Estimates, from a fitted model

For each compound: ML-estimated thermal conductivity [W/mK]; ML-estimated Debye temperature θ_D [K]; ML-estimated shear modulus [GPa]
Mg0.7Co0.3FeBO4 (#62) | 5.8 630 74
CuCo0.4Sn1.6S4 | 1.07 290 29.1
Nb0.94Ni0.06CoSn | 7.3 390 78
Li0.87Ag0.13InSe2 | 2.18 210 16.8
Sc0.93Yb0.07BO3 | 14.3 670 75
As12S2Ti | 1.65 260 26.6
AsNbPt | 3.28 260 60
N5V4 | 12.7 760 159
BaCa2N2 | 2.31 320 30.5
RbBaF3 | 1.89 240 17.4
Eu2H3NaO | 2.81 310 26.5
Gd2Cr5O18 | 2.21 300 21.2
RbPd2F5 | 2.21 240 18.3
AsCoSbTb | 9.9 290 47.5
CaMgO4Sn | 5.1 540 77
NaCa0.9Ba0.1Bi | 1.22 210 19.7